# Values estimated by a neural network for known or invented materials (not calculations)

crystal  symmetry  method  plasma frequency [eV]
Br<sub>8</sub>Pt<sub>2</sub>Au<sub>3</sub>  C2/m  ML-r2SCAN  1.6